Crystal; Space group; Method; Result
BeSiP₂; P4̄m2, #115; ML-r2SCAN, quasi-harmonic to first order; average linear CTE at room temperature (r2SCAN) 4.1 ppm/°C
K₂SrP₄O₁₂; P2₁, #4; ML-r2SCAN, quasi-harmonic to first order; average linear CTE at room temperature (r2SCAN) 16.5 ppm/°C
Ca₃In₂Ni₆Ge₃Pd₂; F4̄3m, #216; ML-r2SCAN, quasi-harmonic to first order; average linear CTE at room temperature (r2SCAN) 16.0 ppm/°C
Sc2NiPd; Fm-3m; ML-r2SCAN meta-GGA; αV/3 at room temperature 12.5 ppm/°C
Sc₆Ga₃Fe₈Co₄Pd₃; Im3̄m, #229; ML-r2SCAN, quasi-harmonic to first order; average linear CTE at room temperature (r2SCAN) 11.2 ppm/°C
YZn3As3; Ama2; ML-r2SCAN, quasi-harmonic to first order; average linear CTE at room temperature (r2SCAN) 12.8 ppm/°C
Hf₂SnGe₃O₁₂; I4₁md, #109; ML-r2SCAN, quasi-harmonic to first order; average linear CTE at room temperature (r2SCAN) 4.2 ppm/°C
Nb₂FeGe; Fm3̄m, #225; ML-r2SCAN meta-GGA; αV/3 at room temperature 9.0 ppm/°C
HfMoC₂; R3̄m, #166; ML-r2SCAN, quasi-harmonic to first order; average linear CTE at room temperature (r2SCAN) 6.5 ppm/°C
Y2Al2Sn3; C2/m; ML-r2SCAN, quasi-harmonic to first order; average linear CTE at room temperature (r2SCAN) 12.8 ppm/°C
RaMnO₃; R3, #146; ML-r2SCAN, quasi-harmonic to first order; average linear CTE at room temperature (r2SCAN) 10.1 ppm/°C
MgIr5Sn; Pnma; ML-r2SCAN meta-GGA; αV/3 at room temperature 8.4 ppm/°C